Properties predicted by machine learning for possibly hypothetical materials:

compound & symmetry & functional & total (electronic + ionic) dielectric constant \\
\hline
ZnBe2Se3 & Fdd2 & ML-r²SCAN & 8 \\